Rough figures, taken from calculations and perturbed at random

Crystal & Symmetry & Case & Functional & Remark & Transition level above valence band (+2/+1) [eV] \\
\hline
HfZrO4 & Pc & nearest-neighbour pair of substitutional Sc on the Hf site and a single Y atom replacing Zr, an ordered alloy & approximate HSE06 & the host may rearrange around Sc_Hf–Y_Zr(+2); the host may rearrange around Sc_Hf–Y_Zr(+1) & 0.25 \\